Compound, Space group, Case, Method, Remark, Result
HfMnGaH(102) surface, #129, -, ML-PBEsol, -, work function 4.20 eV
Tl3NpS3(10-1) surface, #11, -, ML-r2SCAN+rVV10, -, ionization energy 3.67 eV
PrBiSe, #129, -, ML-HSE06, 4f levels left out, predicted band gap 0.00 eV
"Si0.9375Ge0.0625/ZnSe0.9375Te0.0625 heterostructure, pseudomorphic on Si(001)", -, -, ML-HSE06 with spin–orbit coupling, this method failed a lab check, hole barrier from the first layer into the second 0.36 eV
La4P2Se, #127, -, ML-r2SCAN+rVV10, -, plasma frequency 2.61 eV
FeCoNiRh, #156, -, ML-r2SCAN, -, formation energy -0.05 eV per atom
Rb4Mg2PbCl10F2, Pm-3m, -, ML-r2SCAN, -, shear modulus 17.7 GPa
Cr2Rh3Ir3, Pmmm, -, ML-r2SCAN, -, formation energy -0.19 eV per atom
RaO, Fm-3m, "Ra migration by the interstitial mechanism, charge: 2, path: the easiest", ML-r2SCAN on a learned potential's paths, -, migration barrier 0.19 eV
ReSi/AlGaAs2 (110) metal-semiconductor junction, -, -, ML-r2SCAN with HSE06 band edges, this method failed a lab check, electron barrier 0.84 eV
NbGa3/AlAs (110) metal-semiconductor junction, -, -, ML-r2SCAN with HSE06 band edges, this method failed a lab check, electron barrier 0.82 eV
PrSrAs2, #8, -, ML-r2SCAN+rVV10, -, plasma frequency 1.38 eV
orthorhombic ZrGe2 (021) on a trigonal Sc2C (0001) substrate, -, -, ML-r2SCAN+rVV10, this method failed a lab check, work of separation 2.85 J/m²
AgAlGe2O6, #15, Ca_Al defect, ML-HSE06, further charges may be stable, transition level above valence band (0/-1) 0.70 eV
monolayer PtTe2 in contact with As (01-12), -, -, ML-r2SCAN+rVV10, -, unrelaxed work of separation 0.38 J/m²
Tl2V13Ga2Te2Se2S16, Pmc21, -, ML-r2SCAN, -, electron effective mass 5.3 electron masses
GaTi4N3(10-10) surface, #194, -, an ML model of the study of adsorption in HSE06+D4 (starting from r2SCAN's structures), -, adsorption energy of F by HSE06+D4 -2.28 eV
LiYCd2Te4, P-3m1, -, ML-r2SCAN+rVV10, -, electron effective mass 0.49 electron masses
"Ca0.5Pb0.5SnO3/CaZrO3 heterostructure, pseudomorphic on SrTiO3(001)", -, -, an ML model of a dielectric-dependent hybrid with spin–orbit coupling, this method failed a lab check, electron barrier from the first layer into the second 1.47 eV
SmCo2AsN, #63, "neutral V_Co defect, μ_Co at the Co-rich limit", ML-r2SCAN, -, formation energy 0.39 eV
Na8As2Se, C2/m, -, ML-r2SCAN+rVV10, -, formation energy -0.70 eV per atom
Zn2V4O9, #12, -, "ML-HSE06 with spin-orbit coupling where it matters, over all directions", -, electron effective mass 3.5 electron masses
Hf2N2S(01-11) surface, #164, -, ML-r2SCAN, -, ionization energy 5.37 eV
hexagonal Mn5Ge3 (0001) deposited on orthorhombic RuAs2 (101), -, -, ML-r2SCAN+rVV10 with HSE06 band edges, this method failed a lab check, electron barrier 0.49 eV
Ca2Al3Ga2C, #44, -, ML-r2SCAN, -, predicted band gap 0.00 eV
amorphous Pr0.8Sr0.2O1.4 on 4H-SiC, -, -, ML-r2SCAN with hybrid band edges, a learned potential made the glass; this method failed a lab check; 4f levels left out, electron barrier -0.35 eV
RbKNaAs, #164, -, ML-r2SCAN+rVV10, -, mean linear thermal expansion at 300 K 32.0 ppm/K
indium fluoride (InF3), #221, "(100)-oriented surface, from the bulk band edges", ML-HSE06, -, ionization energy 12.06 eV
CaPb2As2, R-3m, -, ML-r2SCAN, -, predicted band gap 0.00 eV
Na2PbZrF8, #82, -, ML-PBE0, -, predicted band gap 7.52 eV
Cr2Rh2N, #166, -, ML-PBEsol, -, bulk modulus 308 GPa
Na3TaNb2O6, P-6m2, -, ML-r2SCAN, -, hole mass 0.73 m_e